Estimated by a model fitted to DFT

| Formula | Space group | System | Method | Result |
|---|---|---|---|---|
| SiC | P63mc | Ti migration by the interstitial mechanism, 4H, charge +4 | ML-predicted HSE06 | migration barrier 2.64 eV |
| monoclinic HfO2 | P21/c, No. 14 | defect pair of the copper interstitial and a substitutional aluminum impurity at the hafnium site | surrogate HSE06 | complex binding energy (> 0 is attractive) for neutral pair from neutral constituents 5.22 eV |